Compound  Space group  Method  T_Debye [K]
Ba2CaZn2As2F4  I4/mmm  ML-r2SCAN  311
orthorhombic YCaSi2  Amm2, no. 38  ML-r2SCAN  464
orthorhombic TiCo2SiC  Cmcm, no. 63  ML-r2SCAN  608
HfTiNi2Ru2Au5  I4/mmm  ML-r2SCAN  289
trigonal Fe3W2Ga4  P-3m1, no. 164  ML-r2SCAN  358
InZrNi2Al4  Amm2  ML-r2SCAN  486
trigonal TiVGe2  P-3m1, no. 164  ML-r2SCAN  462
Y18Ga10Si18Te3As12  Cmc21  ML-r2SCAN  384
tetragonal CaHgSnSe4  I-4, no. 82  ML-r2SCAN+rVV10  127
hexagonal La3PdGa2Al3  P-62m, no. 189  ML-r2SCAN  290
orthorhombic La3CoO6  Cmc21, no. 36  ML-r2SCAN+U  356
trigonal PtGa2  P-3m1, no. 164  ML-r2SCAN+rVV10  188